1. 1L h-BN in contact with Ti(101̄0): ML-r²SCAN+rVV10 unrelaxed work of separation 1.61 J/m²
2. CuNi₅(112̄) surface (C2/m): ML-r²SCAN work function 4.89 eV
3. TiIr on GaSb(001): ML-r²SCAN with HSE06 band edges (remark: this method failed a lab check) electron barrier 0.31 eV
4. Nb18V6Bi4Ir3Au (Cm): ML-r²SCAN shear modulus 65 GPa
5. LiSr3SbO6 (R-3c), (11-20) surface, from the bulk band edges: ML-HSE06 ionization energy 4.76 eV
6. Ge3Se2S (Pnma): ML-GW (G₀W₀@r²SCAN) estimated band gap 1.57 eV
7. Sc₂TiC₂(0001) surface (P3̄m1): ML-r²SCAN work function 4.10 eV
8. copper zinc germanium sulfide (Pmn2₁), Ni_Zn: ML-DD-RSH-CAM (remark: further charges may be stable) transition level above valence band (0/-1) 2.00 eV